ZnIn3 (210) surface in Pm-3m by ML-DFT (r2SCAN) -> surface energy 0.36 J m⁻²